Estimates, from a fitted model

For each compound: ML-estimated Young modulus [GPa]; ML-estimated highest phonon frequency ω_max [cm⁻¹]; ML-estimated Debye characteristic temperature [K]
Pr1.96Ta0.04Co1.93Pb, 69 235 190
As2 Ni1 Rh5, 198 296 320
Hf3S3N2, 152 569 320
Hf1.6Zr0.4SnC, 216 557 350
Ta0.8V0.2C [Fm-3m, No. 225], 502 722 610
AlCrNi2, 170 298 370
Pt0.95Rh0.05, 167 200 240
Lu0.75Nb0.25C0.87 [Fm-3m, No. 225], 275 658 460
Ga2 Mg1 Sn2, 51 213 220
N2 Sc7 Tl3, 175 463 360
C3 Hf1 Mo1 Zr1, 430 685 620
F5 Hf1 K1, 49.5 607 270
Rh0.8Co0.2, 336 232 450
C2 P2 Y1, 89 1501 370
Hf0.2W0.8C, 508 751 560
Cu0.99La0.01O, 98 563 350
Ag3 C1 Mg1, 91 572 230
Hf1 P1, 208 356 350
Au5 Y1, 100 187 190
Ge1 Hg1 Na2 S4, 29.9 427 200
NiRhP, 208 429 400
Ti2.46Ni2Ge0.54, 174 317 390
C3 Mg2 N2 Ti3, 310 834 740
Ti3Si0.18Ge0.82C2, 318 676 730
Re7Ni6, 361 244 420
Ni2 Sb2 Zn1 Zr1, 128 242 310
Cl2 Hf2 N3 Zr3 [Fm-3m, No. 225], 195 545 360
Li1 Lu1 O8 W2, 112 931 330
Fe1 N1 Nb1 Ti1, 305 606 510
Cu3 Mn3 O14 P2 W1, 102 1114 400
Hf0.5Nb0.5C0.91, 482 660 620